Surrogate-model predictions

Zn substituting for Zr next to Mg at a site normally held by Zr in HfZrO4 in Pc (an ordered alloy) was studied in ML-predicted HSE06, where its binding energy for E_F pinned at the conduction band's bottom equals -0.59 eV.
Interstitial C next to interstitial Co in silicon was studied in estimated HSE06, where its binding energy of the -1 complex equals 1.7 eV.
An interstitial Ni atom paired with Sn on the Hf sublattice at nearest-neighbour distance in monoclinic HfO2 was studied in ML-HSE06, where its association energy for Sn_Hf(-2) + Ni_i(0) → Sn_Hf–Ni_i(-2) equals 0.6 eV.
A Sc_Zr substitution beside P replacing a Zr atom in monoclinic ZrO2 was studied in ML-estimated HSE06, where its binding energy (attraction positive) for P_Zr(+1) + Sc_Zr(0) → P_Zr–Sc_Zr(+1) equals 0.53 eV.
Within ML-estimated HSE06, the Hf_In-K_i complex in bixbyite In2O3 is found to have a binding energy for Hf_In(+1) + K_i(+1) → Hf_In–K_i(+2) of -0.29 eV.
Within surrogate HSE06, N on O's site next to interstitial F in rutile TiO2 (remark: shallow levels aren't counted) is found to have a +4/+3 ionization level above the VBM of 1.61 eV.
Within estimated HSE06, W occupying one Al site adjacent to the Sr-on-Al substitution in zinc-blende AlAs is found to have a binding energy (positive if they attract) (Sr_Al(-1) + W_Al(0) → Sr_Al–W_Al(-1)) of 0.2 eV.
The first-neighbour pair formed by Y at a site normally held by Ca and a single Si atom replacing Ca in fluorite CaF2 was studied in ML-estimated HSE06 (remark: shallow levels aren't counted), where its ε(-1/-3) − E_V equals 8.99 eV.
Within ML-estimated HSE06, Fe replacing a Ga atom next to interstitial Ni in β-Ga2O3 (remark: shallow levels aren't counted) is found to have a transition level above valence band (+2/+1) of 2.23 eV.
Within ML-r2SCAN, substitutional Ni on the Si sublattice diffusing with a Si vacancy in CoSi2 (fluorite-type) is found to have a kinetic barrier to long-range diffusion of 1.93 eV.
Within ML-HSE06, the N_P-Na_i pair in zinc-blende GaP (remark: shallow levels aren't counted) is found to have a ε(+1/-1) − E_V of 2.11 eV.
The interstitial Hf atom [+2] in GaSb (zinc-blende) was studied in ML-estimated r2SCAN, where its migration barrier equals 1.45 eV.
The nearest-neighbour pair of a single Cl atom replacing As and the Co interstitial in zinc-blende GaAs in F-43m was studied in surrogate HSE06, where its E_B (neutral) equals 0.39 eV.
Within ML-HSE06, Te on Se's site next to interstitial Li in bulk 2H-WSe2 is found to have a binding energy for E_F pinned at the conduction band's bottom of -0.05 eV.
A complex of Hf replacing a Ga atom and a Cu interstitial in wurtzite GaN was studied in ML-predicted HSE06 (remark: shallow levels aren't counted), where its (+3/+2) level measured from the valence band maximum equals 0.03 eV.
Within ML-HSE06, a nearest-neighbor pair of yttrium on the magnesium site and nitrogen substituting for oxygen in MgO in Fm-3m is found to have a complex binding energy, N_O(+1) + Y_Mg(+1) → N_O–Y_Mg(+2) of -0.49 eV.